compound	symmetry	method	result
CrV$_{2}$O$_{7}$	C2/c, No. 15	ML-r2SCAN meta-GGA	total density of states (TDOS) at E$_{F}$ 0.107 per eV per atom
La4RuV11O36	P-1	ML-r2SCAN meta-GGA	E 74 GPa
Ag5(AsO4)Te	P4/nmm	ML-r2SCAN meta-GGA	ω$_{LO}$,max at Γ 832 cm^-1
La$_{2}$Ti$_{3}$Fe$_{3}$Co$_{3}$Ni$_{3}$P$_{7}$	P$\bar{6}$, No. 174	ML-r2SCAN meta-GGA	ε″ (interband, 0.75 eV) 36.1